Estimates, from a fitted model

Columns: ML-estimated formation enthalpy [eV atom⁻¹]; ML-estimated coefficient of thermal conductivity [W/(m K)]; ML-estimated average atomic volume [Å^3]
O3PtZn (R-3) | -1.08 7.8 10.72
GaF2 | -2.61 3.7 14.53
germanium carbide (GeC) | 0.12 536 11.92
F9Nd2Rb3 | -3.79 1.4 18.33
CdF6Hf | -3.42 2.9 17.26
AlNaS2 (R-3m) | -1.49 3.5 19.10
HfMnCo | -0.35 12 14.72
K2O7Ru3 | -1.42 3.7 14.21